1. monoclinic MgYF5 (space group C2/c): ML-r²SCAN vt 3.34 km/s
2. monoclinic K4ThCrCuSe2O11 (space group C2/m): ML-r2SCAN+rVV10 vt 2.69 km/s
3. monoclinic Ca2GeBr6 (space group C2/m): ML-r2SCAN+rVV10 vt 1.51 km/s
4. triclinic Li16H14IN3O2 (space group P1): ML-r2SCAN+rVV10 vt 3.12 km/s